# Learned estimates of DFT results for real and hypothetical materials (not first-principles results)

We ran ML-r2SCAN+rVV10 on C17H14NOP (P-1) and found that its formation enthalpy is -0.05 eV atom⁻¹.

We ran ML-r2SCAN on Hf3In (I4/mmm) and found that its ħω_p is 3.46 eV.

We ran ML-r2SCAN on a neutral silicon vacancy defect (VSi) in trimanganese silicide (I-4) (Si-rich chemical potentials) and found that its E_f is 2.47 eV.

When the (111) surface of Ir2FeSb (Fm-3m) is calculated with ML-r2SCAN, the surface energy is 0.89 J/m^2.

We ran ML-r2SCAN on ScAuO3 (P4_2/mnm) and found that its r2SCAN electronic dielectric constant is 6.08.

When the tetragonal BaTiO3(100)/tetragonal SnO2(100) heterojunction is calculated with ML-r2SCAN+rVV10 with HSE06 band edges, the valence band offset ΔE_v (positive if lower in SnO2) is 0.86 eV.

When cubic ZrMo2(110) covered by hexagonal PbI2(0001) [4H polytype] is calculated with ML-r2SCAN+rVV10 (remark: this method failed a lab check), the work of separation per unit area is 1.51 J/m^2.

We ran ML-r2SCAN+rVV10 with HSE06 band edges on cubic Cu(100) on a cubic La2Zr2O7(110) substrate (remark: this method failed a lab check) and found that its barrier height Φ_Bn is 1.99 eV.

We ran ML-HSE06 on amorphous As54Y37Sr9 oxynitride with 12% N (remark: a learned potential made the glass) and found that its predicted gap with tail states is 4.14 eV.

We ran ML-r2SCAN+D3 on amorphous Ga–As–Se (21 at.% Ga, 26 at.% As and 53 at.% Se) (remark: a learned potential made the glass) and found that its predicted E_gap (excl. tail states) is 1.67 eV.

We ran ML-r2SCAN+rVV10 on cubic LiCl(100) covered by orthorhombic SrCaSi(001) (remark: this method failed a lab check) and found that its work of separation per unit area is 0.40 J/m^2.

We ran ML-r2SCAN on PrCoIn5 (P4/mmm) and found that its bulk elastic modulus is 69 GPa.